Estimates, from a fitted model

# ML-estimated enthalpy of formation [eV per atom]; ML-estimated mean atomic volume [Å³]; ML-estimated coefficient of linear thermal expansion [10⁻⁶ K⁻¹]; ML-estimated rigidity [gigapascals]; ML-estimated Young modulus [GPa]
Ga$_3$Tb$_2$Br$_{15}$ = -1.50 33.4 25.2 6.7 17.5
CoNi2 = -0.03 10.94 13.1 83 221
Ce$_{0.95}$Y$_{0.05}$Ti$_2$O$_6$ = -3.42 12.04 6.7 68 181
Gd2B6H6O15 = -2.43 9.35 11.9 40.0 102
K$_2$N$_2$ = -0.13 21.9 34.7 11.4 29.3
MgOs = 0.02 16.16 9.7 77 193
Zr$_3$As = -0.85 20.6 9.0 59 156
AlBrO = -2.54 18.42 16.9 27.1 66